# Surrogate-model predictions for possibly hypothetical materials (not first-principles results)

| compound | space group | system | theory | defect formation enthalpy ΔH_f [eV] |
|---|---|---|---|---|
| monoclinic azoimide | Cc | neutral N vacancy (VN), at the N-rich extreme | ML-r2SCAN | 0.34 |
| hexagonal TaInS2 | P63/mmc | neutral In vacancy (VIn), at the In-rich extreme | ML-r2SCAN | 0.53 |